Formula & Functional & Remark & Modulus of elasticity [GPa] \\
\hline
Si$_{0.83}$Mg$_{0.17}$O$_{0.95}$N$_{0.58}$ glass & ML-r2SCAN+rVV10 & a learned potential made the glass & 136 \\
La$_{0.8}$Si$_{0.2}$O$_{0.78}$N$_{0.54}$ glass & ML-r2SCAN+rVV10 & a learned potential made the glass & 80 \\
amorphous In53Zn30Ag17 oxide & ML-r2SCAN+rVV10 & a learned potential made the glass & 94 \\
(TiO$_2$)$_{0.77}$(PbO)$_{0.23}$ glass & ML-r2SCAN+rVV10 & a learned potential made the glass & 86 \\
(SnO$_2$)$_{0.725}$(Ga$_2$O$_3$)$_{0.17}$(ZnO)$_{0.105}$ glass & ML-r2SCAN+rVV10 & a learned potential made the glass & 128 \\
amorphous Ta70Lu30 oxynitride with 24% N & ML-r2SCAN+rVV10 & a learned potential made the glass & 120 \\
(In$_2$O$_3$)$_{0.672}$(CaO)$_{0.276}$(Nb$_2$O$_5$)$_{0.052}$ glass & ML-r2SCAN+rVV10 & a learned potential made the glass & 100 \\
Hf$_{19}$Si$_{28}$As$_{53}$ glass (at.%) & ML-r2SCAN+rVV10 & a learned potential made the glass & 71 \\
As$_{52}$S$_{48}$ glass (at.%) & ML-r2SCAN+rVV10 & a learned potential made the glass & 16 \\
Si$_{0.76}$Y$_{0.24}$O$_{0.75}$N$_{0.75}$ glass & ML-r2SCAN+rVV10 & a learned potential made the glass & 141 \\
amorphous Al41Si34B25 oxide & ML-r2SCAN+rVV10 & a learned potential made the glass & 73 \\
(SiO$_2$)$_{0.551}$(Bi$_2$O$_3$)$_{0.198}$(PbO)$_{0.251}$ glass & ML-r2SCAN+rVV10 & a learned potential made the glass & 48 \\
B$_{46}$C$_{32}$N$_{15}$Si$_7$ glass (density 2.797 g/cm³) & ML-r2SCAN+rVV10 & a learned potential made the glass & 371 \\
C$_{86}$Si$_7$N$_7$ glass (density 3.321 g/cm³) & ML-r2SCAN+rVV10 & a learned potential made the glass & 648 \\
glassy Co$_{78}$La$_4$B$_{18}$ (at.%) & ML-r2SCAN meta-GGA & a learned potential made the glass; the modulus is about 15% above a fully relaxed glass's & 150 \\
amorphous Bi36Ti29Zr25Si10 oxide & ML-r2SCAN+rVV10 & a learned potential made the glass & 83 \\
Si$_{0.93}$Zr$_{0.07}$O$_{0.62}$N$_{0.92}$ glass & ML-r2SCAN+rVV10 & a learned potential made the glass & 179 \\
(GeO$_2$)$_{0.617}$(PbO)$_{0.17}$(TiO$_2$)$_{0.149}$(La$_2$O$_3$)$_{0.064}$ glass & ML-r2SCAN+rVV10 & a learned potential made the glass & 58 \\
amorphous Ge23Ca5Se72 & ML-r2SCAN+rVV10 & a learned potential made the glass & 15 \\
B$_{61}$N$_{23}$Si$_{16}$ glass (density 1.885 g/cm³) & ML-r2SCAN+rVV10 & a learned potential made the glass & 134 \\
(Al$_2$O$_3$)$_{0.389}$(ZrO$_2$)$_{0.417}$(TiO$_2$)$_{0.194}$ glass & ML-r2SCAN+rVV10 & a learned potential made the glass & 145 \\
glassy Ni$_{69}$Al$_{12}$Nb$_{10}$W$_9$ (at.%) & ML-r2SCAN meta-GGA & a learned potential made the glass; the modulus is about 15% above a fully relaxed glass's & 141 \\
Ga$_{40}$Sb$_{24}$Te$_{12}$Se$_{24}$ glass (at.%) & ML-r2SCAN+rVV10 & a learned potential made the glass & 43 \\
(Ta$_2$O$_5$)$_{0.481}$(CaO)$_{0.519}$ glass & ML-r2SCAN+rVV10 & a learned potential made the glass & 83 \\
(TiO$_2$)$_{0.72}$(PbO)$_{0.28}$ glass & ML-r2SCAN+rVV10 & a learned potential made the glass & 78 \\
Al$_{0.42}$Y$_{0.32}$Hf$_{0.26}$O$_{0.23}$N$_{0.93}$ glass & ML-r2SCAN+rVV10 & a learned potential made the glass & 150 \\
(Al$_2$O$_3$)$_{0.582}$(ZrO$_2$)$_{0.213}$(HfO$_2$)$_{0.148}$(La$_2$O$_3$)$_{0.057}$ glass & ML-r2SCAN+rVV10 & a learned potential made the glass & 142 \\
Hf$_{88}$H$_{12}$ glass (at.%, density 2.096 g/cm³) & ML-r2SCAN+rVV10 & a learned potential made the glass & 89 \\
(SiO$_2$)$_{0.67}$(TeO$_2$)$_{0.283}$(Ta$_2$O$_5$)$_{0.047}$ glass & ML-r2SCAN+rVV10 & a learned potential made the glass & 59 \\
(Y$_2$O$_3$)$_{0.232}$(Al$_2$O$_3$)$_{0.176}$(SiO$_2$)$_{0.296}$(TiO$_2$)$_{0.296}$ glass & ML-r2SCAN+rVV10 & a learned potential made the glass & 110 \\
(TeO$_2$)$_{0.667}$(Nb$_2$O$_5$)$_{0.267}$(La$_2$O$_3$)$_{0.067}$ glass & ML-r2SCAN+rVV10 & a learned potential made the glass & 56 \\
glassy Fe$_{61}$Hf$_{11}$Cu$_{10}$B$_{18}$ (at.%) & ML-r2SCAN meta-GGA & a learned potential made the glass; the modulus is about 15% above a fully relaxed glass's & 149 \\